Estimates for ideal, clean interfaces

At the estimated r²SCAN+rVV10 level, MoP (10-11) on top of CaTi2O4 (010) shows a work of separation of 2.24 J/m2. According to estimated r²SCAN+rVV10, Pt(111) on MoO2(010) (tugarinovite structure) (remark: this method has passed no lab check, and failed one on pairs that react) has a work of separation of 0.91 J/m2. According to estimated r²SCAN+rVV10, Cmcm TaB(001) on Fm-3m InTe(100) has a work of separation of 2.01 J/m2. According to estimated r²SCAN+rVV10, PaIr3 (110) on top of Cs2P3 (001) (remark: this method failed a lab check: work of separation) has a work of separation of 0.62 J/m2. At the estimated r²SCAN+rVV10 level, Ag (100) on top of Pt3Te4 (0001) shows a work of separation of 1.15 J/m2. According to estimated r²SCAN+rVV10, BaPbO3 (001) on top of MgRh2O4 (110) has a work of separation of 2.71 J/m2. At the estimated r²SCAN+rVV10 level, Imm2 Cu2SnTe3(010) on Fd-3m HfMo2(110) shows a work of separation of 2.85 J/m2. According to estimated r²SCAN+rVV10, Pnma Co2Si(101) on P6222 NbSi2(0001) has a work of separation of 4.69 J/m2. At the estimated r²SCAN+rVV10 level, ZrSi (001) on top of YAlO3 (100) (remark: this method failed a lab check: work of separation) shows a work of separation of 2.07 J/m2. According to estimated r²SCAN+rVV10, Cu (111) on top of NbRu (111) has a work of separation of 3.81 J/m2. At the estimated r²SCAN+rVV10 level, Ti2O (0001) on top of Sb2Te (0001) shows a work of separation of 1.97 J/m2. At the estimated r²SCAN+rVV10 level, Mo2N (101) on top of Lu2Si2O7 (010) (remark: this method failed a lab check: work of separation) shows a work of separation of 1.93 J/m2.